Rough figures, taken from calculations and perturbed at random

[approximate HSE] monoclinic HfO2 (P21/c), C on O's site next to Sr on Hf's site: trap level Et − Ev (−1/−2) = 3.98 eV